Machine-learning estimates, not calculations

Compound  Symmetry  Case  Theory  Result
Hf0.5Zr0.5O2 in hafnia's polar orthorhombic form, with Hf and Zr in alternate (001) planes  -  nearest-neighbour configuration of a single O vacancy and substitutional Mn on the Hf site  ML-HSE06  binding energy (positive if they attract) (Mn_Hf(-3) + v_O(-1) → Mn_Hf–v_O(-4)) 0.43 eV
cubic diamond (C)  -  F_i-H_i pair  ML-HSE06  binding energy (positive if they attract) (Fermi level at the valence band's top) 2.63 eV
zinc-blende GaAs  -  La_Ga-K_i pair  surrogate HSE06  pair binding energy for a Fermi level at the valence band's top 0.14 eV
quartz (SiO2)  P3221  one Cu atom in an interstitial position paired with substitutional F on the O site at nearest-neighbour distance  ML-HSE06  binding energy (positive if they attract) (between neutral defects) 4.15 eV
cubic CdTe  -  Ca_Cd-V_Cd complex  surrogate HSE06  binding energy (attraction positive) for Ca_Cd(0) + v_Cd(-2) → Ca_Cd–v_Cd(-2) 0.11 eV
monoclinic HfO2  -  nearest-neighbor pair of Re substituting for Hf and N replacing an O atom  estimated HSE06  pair binding energy (N_O(-1) + Re_Hf(+2) → N_O–Re_Hf(+1)) 1.31 eV
diamond cubic Si  Fd-3m  first-neighbour pair formed by one Ti atom in place of a host Si atom and the Na_i defect  surrogate HSE06  E_B (neutral) 0.18 eV
wurtzite BeO  -  vanadium interstitial defect next to a beryllium vacancy defect  ML-estimated hybrid DFT (HSE06)  binding energy (positive if they attract) (Fermi level at the valence band's top) 1.45 eV
sapphire (Al2O3)  -  As-on-Al substitution immediately neighbouring Y occupying one Al site  estimated HSE06  defect-pair binding energy for As_Al(+2) + Y_Al(0) → As_Al–Y_Al(+2) 0.25 eV
InGaZnO4  P2/m  nearest-neighbour configuration of the In monovacancy and substitutional Ag on the Zn site, an ordered alloy  ML-predicted HSE06  binding energy for Ag_Zn(-1) + v_In(0) → Ag_Zn–v_In(-1) 0.33 eV
rutile GeO2  P42/mnm  complex of an extra, interstitial Cl atom and interstitial O  ML-estimated HSE06  fixed-charge binding energy for Cl_i(+2) + O_i(+1) → Cl_i–O_i(+3) 0 eV
monoclinic ZrO2  -  nearest-neighbor pair of Si in place of one Zr atom and substitutional Al on the Zr sublattice  surrogate HSE06  binding energy (positive if they attract) (Al_Zr(-1) + Si_Zr(0) → Al_Zr–Si_Zr(-1)) 0.68 eV
zircon, ZrSiO4  -  N substituting for O next to a Cr atom at an interstitial site  ML-HSE06  complex binding energy for total charge -1 0.5 eV
rutile SnO2  -  Ga on Sn's site next to La on Sn's site  surrogate HSE06  binding energy (positive if they attract) (Ga_Sn(-1) + La_Sn(-1) → Ga_Sn–La_Sn(-2)) -0.18 eV
wurtzite ZnO  -  Ga on the O sublattice with the Be-on-Zn substitution as its nearest neighbour  ML-HSE06  binding energy (positive if they attract) (Be_Zn(0) + Ga_O(-1) → Be_Zn–Ga_O(-1)) 0.62 eV
rock-salt MgO  -  nearest-neighbor pair of an extra, interstitial N atom and a Li_i interstitial  ML-estimated HSE06  binding energy (positive if they attract) (Fermi level at mid-gap) 0.83 eV
wurtzite GaN  -  C_i defect with Te at a site normally held by N as its nearest neighbour  ML-predicted HSE06  binding energy (positive if they attract) (between neutral defects) 1.05 eV
diamond-cubic Ge  Fd-3m  complex of substitutional Ga on the Ge sublattice and Zn replacing a Ge atom  ML-predicted HSE06  complex binding energy for total charge -2 -0.38 eV
4H-SiC  -  1NN complex of Cu at an interstitial site with the Sb_C substitutional defect  surrogate HSE06  energy gain upon Sb_C(+1) + Cu_i(-1) → Sb_C–Cu_i(0) 0.84 eV
zinc-blende InP  F-43m  Mo substituting for In adjacent to a single N atom replacing P  ML-predicted HSE06  binding energy of the complex formed via Mo_In(-1) + N_P(0) → Mo_In–N_P(-1) 0.41 eV
zinc-blende GaP  -  complex of silver in place of one gallium atom and a Ni_i interstitial  ML-HSE06  binding energy for E_F pinned at the conduction band's bottom 0.36 eV
rhombohedral LaAlO3  -  1NN complex of one Mn atom in an interstitial position with Sb substituting for La  estimated HSE06  pair binding energy (Sb_La(+2) + Mn_i(+2) → Sb_La–Mn_i(+4)) 0.1 eV
beta-Ga2O3  -  1NN complex of one P atom in place of a host Ga atom with one Ca atom in place of a host Ga atom  ML-predicted HSE06  Fermi-level-dependent binding energy at mid-gap 1.12 eV
hafnon, HfSiO4  -  Ge on Si's site next to P on Si's site  ML-HSE06  binding energy of the complex formed via Ge_Si(-2) + P_Si(-3) → Ge_Si–P_Si(-5) -1.12 eV
BN  F-43m  nearest-neighbour configuration of the Ti_B substitutional defect and a single Ta atom replacing B  estimated HSE06  charge-neutral pair binding energy 1.56 eV
bulk 2H-WS2  -  Sr substituting for W paired with substitutional Y on the W sublattice  ML-HSE06  energy lowering upon pairing, Sr_W(-1) + Y_W(-1) → Sr_W–Y_W(-2) 0.49 eV
zinc-blende ZnSe  F-43m  In_Zn-N_i pair  ML-predicted HSE06  binding energy (Fermi level at the valence band's top) -0.36 eV
beta-Si3N4  P63/m  complex of substitutional carbon on the nitrogen sublattice and zirconium replacing a silicon atom  ML-estimated HSE06  binding energy with the Fermi level at the conduction band's bottom -1.65 eV
c-In2O3  -  complex of a C atom occupying an In site and a H_i interstitial  estimated HSE06  binding energy (positive if they attract) (C_In(+1) + H_i(+1) + 2 e⁻ → C_In–H_i(0)) 1.32 eV
cubic CaF2  -  complex of interstitial vanadium and an Y atom occupying a Ca lattice site  ML-HSE06  Eb (Y_Ca¹⁺ + vanadium_i²⁺ → (Y_Ca-vanadium_i)³⁺, energy released on pairing) -0.94 eV